Estimates, from a fitted model

Columns: ML-estimated refraction index; ML-estimated linear coefficient of thermal expansion [10⁻⁶/K]; ML-estimated coefficient of thermal conductivity [W/(cm K)]; ML-estimated fundamental band gap [eV]
Mg0.27Fe0.73O, 2.1 11.6 0.063 1.90
La3ReS8, 2.7 10.5 0.015 1.27
PbZr₀.₁₆Mn₀.₈₄O₃, 2.8 10.0 0.014 2.04
Sr₁.₉₄Ba₀.₀₆Fe₀.₄₇Ni₀.₅Te₀.₉₄O₆, 2.0 10.8 0.025 2.99
K₂Mg₂Se₃O₁₂, 1.6 19.7 0.020 5.11
HfFeBr₆ (#163), 2.0 23.1 0.009 2.67
Na2Ca2S3O12, 1.5 18.2 0.018 7.48
Al₀.₄₇Ga₀.₅₃As, 3.1 5.5 0.16 2.00